At the ML-r2SCAN+rVV10 with HSE06 band edges level, a Sc(0001) coating on Pb-terminated PbTiO₃(100) (tetragonal perovskite type) shows an n-type barrier height of 0.48 eV. At the ML-r2SCAN+rVV10 with HSE06 band edges level, a Ta(110) coating on Nb₂O₅(110) (B-type pentoxide type) shows an n-type barrier height of 0.22 eV. At the ML-r2SCAN+rVV10 with HSE06 band edges level, NiAl(110) on BN(0001) (layered boron nitride structure) shows an n-type barrier height of 3.66 eV. According to ML-r2SCAN+rVV10 with HSE06 band edges, a CoAl(110) coating on CaO(001) (rock salt type) has an n-type barrier height of 2.87 eV.